# Surrogate-model predictions (not simulated directly)

We ran ML-r²SCAN on trigonal C3 Ge2 Ti4 (P-3m1, trigonal) and found that its unscreened plasma frequency is 3.95 eV.
When TaZn4 (Imma) is calculated with ML-r²SCAN, the unscreened plasma frequency is 3.96 eV.